Estimated by a model fitted to DFT

## film of TiSe2(0001) on Na2HgO2(110)
ML-predicted r²SCAN+rVV10 results
remark: this method failed a lab check: work of separation
interface separation energy: 0.3 J/m²